{"formula": "RuCu2Co", "sg": "P-3, #147", "xc": "ML-hybrid DFT (HSE06)", "predicted band gap [eV]": 0.0}